Approximate values from a learned model for materials that may not exist (not simulated directly)

ML-r²SCAN+rVV10 with HSE06 band edges run on P6/mmm YCo5(0001) on P63/mmc BN(0001) (remark: this method failed a lab check) finished: ΦBn = 2.14 eV